{"compound": "YHfPtAl", "space_group": "F-43m", "system": "(210) surface", "method": "ML-r2SCAN", "surface energy γ [J/m²]": 1.3}